Machine-learning estimates, not calculations

surrogate r²SCAN+rVV10 run on titanium trialuminide (101) (I4/mmm)/strontium molybdate (101) (I41/a) junction (remark: this method failed a lab check: work of separation) finished: work of separation = 1.01 J/m²
surrogate r²SCAN+rVV10 run on rhodium trifluoride (0001) (R-3c)/tellurium trioxide (0001) (R-3c) junction finished: work of separation = 3.11 J/m²
surrogate r²SCAN+rVV10 run on C2/m TaSb2(001) on I4/mmm TiH2(101) finished: work of separation = 2.35 J/m²
surrogate r²SCAN+rVV10 run on silicon disulfide (010) (Ibam)/lead titanate (100) (Pm-3m) junction finished: work of separation = 0.51 J/m²
surrogate r²SCAN+rVV10 run on strontium indate (001) (Pnma)/bismuth oxytelluride (101) (I4/mmm) junction finished: work of separation = 0.76 J/m²
surrogate r²SCAN+rVV10 run on carbon(001) (diamond structure)/osmium(0001) interface (remark: this method failed its lab check) finished: work of separation = 5.03 J/m²
surrogate r²SCAN+rVV10 run on HfSiS(001) (P4/nmm)/CaAg(010) (Cmcm) junction finished: work of separation = 1.01 J/m²
surrogate r²SCAN+rVV10 run on ZrO2-terminated barium zirconate (001) (cubic perovskite structure)/gallium(010) interface (remark: this method failed a lab check: a work of adhesion's change between two substrates) finished: work of separation = 0.8 J/m²